Estimates, from a fitted model

OK so RhSe5 has an ML-estimated Debye temperature of 220 K. TiH20C10S2N6O8 (P-1) possesses an ML-estimated volume per atom of 10.0 Å³.